Surrogate-model predictions

| Compound | Method | Remark | Work of separation [J/m²] |
|---|---|---|---|
| trigonal Ti3O (10-10) on a hexagonal BN (0001) substrate | surrogate r2SCAN+rVV10 | this method failed a lab check: work of separation | 0.58 |
| Fm-3m Rh(110) on Pnma SrRuO3(010) | surrogate r2SCAN+rVV10 | - | 3.19 |
| cubic HfIr3 (111) on a rhombohedral La4Ti3O12 (01-12) substrate | surrogate r2SCAN+rVV10 | this method failed a lab check: work of separation | 1.88 |
| cubic Ir (100) on a tetragonal HfO2 (001) substrate | surrogate r2SCAN+rVV10 | this method failed a lab check: work of separation | 1.66 |
| tetragonal MgGeP2 (101) on an orthorhombic KCuO2 (010) substrate | surrogate r2SCAN+rVV10 | - | 1.42 |
| Nb (110) on a C40-type TaSi2 (0001) substrate | surrogate r2SCAN+rVV10 | this method has passed no lab check, and failed one on pairs that react | 4.83 |
| cubic YH2 (111) on a tetragonal GdVO4 (100) substrate | surrogate r2SCAN+rVV10 | this method failed a lab check: work of separation | 1.38 |
| Cd (0001) on a ZrO2-terminated cubic perovskite-type BaZrO3 (001) substrate | surrogate r2SCAN+rVV10 | this method failed a lab check: a work of adhesion's change between two substrates | 0.66 |